# Learned estimates of DFT results for possibly hypothetical materials (not first-principles results)

formula  method  unrelaxed interfacial cleavage energy [J/m2]
Ta2Se/1L-WS2 contact  ML-r2SCAN+rVV10  0.34
Cu(100)/1L-MoSe2 contact  ML-r2SCAN+rVV10  0.99
NbS2/1L-SnS contact  ML-r2SCAN+rVV10  0.49
monolayer α-In2Se3 (tetrahedral In down) on Ru(0001)  ML-r2SCAN+rVV10  2.20
Re(0001)/1L-BiOCl contact  ML-r2SCAN+rVV10  0.53
Ag(111)/1L-MoSe2 contact  ML-r2SCAN+rVV10  0.71
monolayer SnSe2 on Rh(110)  ML-r2SCAN+rVV10  4.80
NbN(100)/1L-GeSe contact  ML-r2SCAN+rVV10  1.57
Ni(111)/1L-MoSi2N4 contact  ML-r2SCAN+rVV10  0.52
TiS2/1L-SnO contact  ML-r2SCAN+rVV10  0.25
monolayer ZrS2 on Ir(110)  ML-r2SCAN+rVV10  2.36
monolayer BiOI on PtTe  ML-r2SCAN+rVV10  0.25
Ru(10-10)/1L-α-In2Se3 (tetrahedral In down) contact  ML-r2SCAN+rVV10  4.29
ZrC(100)/1L-GaS contact  ML-r2SCAN+rVV10  0.50
ZrSiSe/1L-SnS2 contact  ML-r2SCAN+rVV10  0.23
monolayer MoS2 on ZrN(100)  ML-r2SCAN+rVV10  1.27
monolayer MoTe2 on Pb(111)  ML-r2SCAN+rVV10  0.43
monolayer ZrSe3 on Cr(110)  ML-r2SCAN+rVV10  3.84
Fe(100)/1L-phosphorene contact  ML-r2SCAN+rVV10  4.48
Cd(0001)/1L-α-In2Se3 (tetrahedral In down) contact  ML-r2SCAN+rVV10  0.36
monolayer SnSe on As(01-12)  ML-r2SCAN+rVV10  0.44
AuAl2(111)/1L-GaS contact  ML-r2SCAN+rVV10  0.32
Sc(0001)/1L-MoSSe (Se side down) contact  ML-r2SCAN+rVV10  1.97
Cu(111)/1L-SnS contact  ML-r2SCAN+rVV10  1.05